# Neural-network predictions for known or invented materials

Formula	Symmetry	Case	Functional	Remark	Result
Cu2Ba2C3	P-3m1	(11-21) slab	ML-r2SCAN meta-GGA	-	WF 2.30 eV
SnTa4Se8	C2/m	-	ML-r2SCAN+rVV10	-	ΔH_f -0.85 eV per atom
NiSb2Se4	C2/m	(31-1) surface	ML-r2SCAN+rVV10	-	E_vac − E_VBM 5.06 eV
CaFeTe2	R-3m	-	ML-r2SCAN+rVV10	without LO-TO splitting	highest phonon wavenumber at q = 0 (without LO–TO splitting) 200 cm⁻¹
Au2Bi contact on diamond(110)	-	-	ML-r2SCAN with HSE06 band edges	this method failed a lab check	n-type barrier height 3.89 eV
BeCdSiS4	Pnma	-	ML-r2SCAN meta-GGA	-	bulk modulus B 60 GPa
Al5ZnIr6	P4/mmm	(102) slab	ML-r2SCAN meta-GGA	-	specific surface energy 2.45 J/m2
AcNaGeSO7	P4/nmm	-	ML-r2SCAN meta-GGA	-	G 53 GPa
Sr0.5Pb0.5TiO3/BaHf0.25Ti0.75O3 on NaNbO3(001)	-	-	an ML model of a dielectric-dependent hybrid+SOC	this method failed a lab check	CBO (second layer relative to the first layer) -0.20 eV
PdPo	P6_3/mmc	(10-10) slab	ML-r2SCAN meta-GGA	-	specific surface energy 0.48 J/m2
Cu(001) on Ti-terminated CaTiO3(010)	-	-	ML-r2SCAN+rVV10 with HSE06 band edges	-	n-type barrier height 0.37 eV
monolayer SnS2 on IrO2(110)	-	-	ML-r2SCAN+rVV10 with HSE06 band edges	this method failed a lab check	n-type barrier height 0.91 eV
ScAgSrSe3	P-1	N_Se	ML-r2SCAN+rVV10 with HSE06 band edges	further charges may be stable	transition level ε(0/1−) measured from the VBM 0.01 eV
Ga2Pt	I4/mcm	(111) slab	ML-r2SCAN meta-GGA	-	specific surface energy 0.98 J/m2
Zn5Hf3B2	P4/mbm	-	ML-r2SCAN+rVV10	-	G 92 GPa
BaPbS4	I4	N on S's site, in the growth that favours it most	ML-r2SCAN+rVV10 with HSE06 band edges	further charges may be stable	formation energy (E_F = E_g/2) 3.32 eV
Sr3Nb gate electrode on a-Al2O3, with 7 O/nm² at the interface	-	-	ML-r2SCAN meta-GGA	a learned potential made the glass; this method failed a lab check	effective work function of the metal on the dielectric 3.15 eV
YCsS4	P4/nbm	(111) slab	ML-r2SCAN+rVV10	-	specific surface energy 0.53 J/m2
amorphous Ge32As33Te35	-	-	ML-r2SCAN+rVV10	a learned potential made the glass	modulus of elasticity 28.6 GPa
Y3Au2 contact on β-Ga2O3(100)	-	-	ML-r2SCAN with HSE06 band edges	this method failed a lab check	n-type barrier height 0.08 eV
amorphous Co57Ti35Zr8	-	-	ML-r2SCAN meta-GGA	a learned potential made the glass	dens. 7.11 g/cm^3
SnAlLa6	P4/mmm	-	ML-r2SCAN meta-GGA	-	plasma frequency 3.55 eV
1L HfS2 contacted by As(0001)	-	-	ML-r2SCAN+rVV10	-	energy per unit area to separate the interface into unrelaxed slabs 0.28 J/m2
1L PtTe2 contacted by CuZn(110)	-	-	ML-r2SCAN+rVV10	-	energy per unit area to separate the interface into unrelaxed slabs 0.96 J/m2